Estimates for ideal, clean interfaces

ML-r²SCAN+rVV10 run on PtAl(100) on GaAs(100) (remark: this method failed a lab check: work of separation) finished: work of separation = 1.6 J/m²
ML-r²SCAN+rVV10 run on NdZn(100) on Ir4Si5(001) finished: work of separation = 3.4 J/m²
ML-r²SCAN+rVV10 run on Nb2C(100) on hexagonal Co(10-11) finished: work of separation = 3.3 J/m²
ML-r²SCAN+rVV10 run on Cu(111)/rhombohedral trifluoride-structured AlF3(11−20) (remark: this method failed a lab check: a work of adhesion's change between two substrates) finished: work of separation = 0.3 J/m²
ML-r²SCAN+rVV10 run on Fm-3m Co(111) on I4/m Nb5Se4(110) finished: work of separation = 2.2 J/m²
ML-r²SCAN+rVV10 run on P63/mmc AlTi4N3(0001) on I4/mmm WSi2(110) finished: work of separation = 5.2 J/m²
ML-r²SCAN+rVV10 run on TiW(110) [bcc (110)] on SiGe(110) (remark: this method failed a lab check: work of separation) finished: work of separation = 3.5 J/m²
ML-r²SCAN+rVV10 run on Fm-3m Na2Se(111) on P-3m1 Mg3Sb2(10-11) finished: work of separation = 0.7 J/m²
ML-r²SCAN+rVV10 run on K(100) on FeS2(100) (remark: this method failed a lab check: work of separation) finished: work of separation = 1 J/m²
ML-r²SCAN+rVV10 run on TiN(001)/tugarinovite-structured WO2(100) (remark: this method has passed no lab check, and failed one on pairs that react) finished: work of separation = 1.7 J/m²
ML-r²SCAN+rVV10 run on LaSeF(10-10) on YSF(10-10) finished: work of separation = 0.7 J/m²
ML-r²SCAN+rVV10 run on Cu3Au(111) on Ti-ended TiB2(0001) (aluminium diboride structure) (remark: this method has passed no lab check, and failed one on pairs that react) finished: work of separation = 4.2 J/m²
ML-r²SCAN+rVV10 run on Fm-3m Co(100) on P-3m1 SnS2(0001) (remark: this method failed a lab check: work of separation) finished: work of separation = 2.5 J/m²
ML-r²SCAN+rVV10 run on ZrGe(110) on BaO2(001) (remark: this method failed a lab check: work of separation) finished: work of separation = 1.1 J/m²
ML-r²SCAN+rVV10 run on RbErS2(10-14) on AlN(11-20) finished: work of separation = 0.8 J/m²
ML-r²SCAN+rVV10 run on I4/mmm In(001) on Pnma TiSi(110) finished: work of separation = 1.7 J/m²
ML-r²SCAN+rVV10 run on TiRu(100) on Ni3P(100) finished: work of separation = 5.1 J/m²
ML-r²SCAN+rVV10 run on RbTmO2(0001) on CaGe2O5(10-1) finished: work of separation = 0.5 J/m²
ML-r²SCAN+rVV10 run on P-3m1 Ti2O(10-10) on I41/a ZrGeO4(001) (remark: this method failed a lab check: work of separation) finished: work of separation = 3.2 J/m²
ML-r²SCAN+rVV10 run on Y5Ge3(10-10) on tetragonal GeO2(100) (remark: this method failed a lab check: work of separation) finished: work of separation = 3.1 J/m²
ML-r²SCAN+rVV10 run on FeAl6(100) on bcc W(110) finished: work of separation = 4.2 J/m²
ML-r²SCAN+rVV10 run on Ar(111) on cubic GaN(111)A finished: work of separation = 0.2 J/m²
ML-r²SCAN+rVV10 run on Sn(100) on hexagonal BN(0001) (remark: this method failed a lab check: work of separation) finished: work of separation = 0.4 J/m²
ML-r²SCAN+rVV10 run on Bi2OS2(001) on tetragonal PbTiO3(100) finished: work of separation = 1.3 J/m²